Values estimated by a neural network (not simulated directly)

* InP/MgSSe (Se content 87.5%) heterojunction, pseudomorphic on ZnSe0.5625Te0.4375(001): ML-HSE06+SOC (remark: this method failed a lab check) conduction band lineup (MgS0.125Se0.875 measured from InP) 0.76 eV
* CdMgS (Cd content 12.5%)/SiGe (Ge content 90.625%) heterojunction, pseudomorphic on Si(001): ML-HSE06+SOC (remark: this method failed a lab check) conduction band lineup (Si0.09375Ge0.90625 measured from Cd0.125Mg0.875S) -0.18 eV
* Hg0.4375Cd0.5625Te/Zn0.25Cd0.4375Mg0.3125Te on CdTe(110): ML-HSE06+SOC (remark: this method failed a lab check) conduction band lineup (Zn0.25Cd0.4375Mg0.3125Te measured from Hg0.4375Cd0.5625Te) 0.80 eV
* In0.9375Ga0.0625As0.875Sb0.125/GaAs on In0.5Ga0.5Sb(001): ML-HSE06+SOC (remark: this method failed a lab check) conduction band lineup (GaAs measured from In0.9375Ga0.0625As0.875Sb0.125) 0.08 eV
* AlAsSb (Sb content 93.75%)/InAlAs (In content 18.75%) heterojunction, pseudomorphic on GaAs(110): ML-HSE06+SOC (remark: this method failed a lab check) conduction band lineup (In0.1875Al0.8125As measured from AlAs0.0625Sb0.9375) 0.30 eV
* In0.625Ga0.375As/In0.5625Al0.25Ga0.1875As0.8125P0.1875 on InP(001): ML-HSE06+SOC (remark: this method failed a lab check) conduction band lineup (In0.5625Al0.25Ga0.1875As0.8125P0.1875 measured from In0.625Ga0.375As) 0.38 eV
* GaAsP (P content 87.5%)/AlAs heterojunction, pseudomorphic on AlAs0.875Sb0.125(001): ML-HSE06+SOC (remark: this method failed a lab check) conduction band lineup (AlAs measured from GaAs0.125P0.875) 0.12 eV
* In0.625Al0.1875Ga0.1875As/InAs0.8125P0.1875 on In0.2Ga0.8As(001): ML-HSE06+SOC (remark: this method failed a lab check) conduction band lineup (InAs0.8125P0.1875 measured from In0.625Al0.1875Ga0.1875As) -0.24 eV